| compound | space group | functional | remark | result |
|---|---|---|---|---|
| Ba4Sc2CdS10 | Cmcm | ML-r²SCAN, quasi-harmonic to first order | - | mean linear thermal expansion at 300 K by r2SCAN 16.4 10⁻⁶/K |
| Al₀.₆Na₀.₃B₀.₁Ox glass | - | ML-r²SCAN+rVV10 | a learned potential made the glass | formation energy -2.91 eV/atom |
| Zr₂WN₄(111) | Fd-3m, no. 227 | ML-r2SCAN | - | adsorption energy of H by r2SCAN -1.14 eV |
| ZrTiSi | R-3m, no. 166 | ML-PBEsol | - | bulk modulus 132 GPa |
| Li₃EuMnN₃ | R-3, no. 148 | ML-r²SCANh | - | energy of formation -0.78 eV per atom |
| W-La-Al-O-N glass (cation ratio W:La:Al = 49:34:17, N/(N+O) = 0.34) | - | ML-r²SCAN+rVV10 | a learned potential made the glass | density 6.74 g/cm³ |
| Cmcm ScGe(001)/I-43d Bi₄Si₃O₁₂(110) stack | - | ML-r²SCAN+rVV10 with HSE06 band edges | this method failed a lab check | electron barrier 1.76 eV |
| HfCrMoO₈ | P2₁3, no. 198 | ML-r²SCANh | without LO-TO splitting | top optical phonon 1088 cm⁻¹ |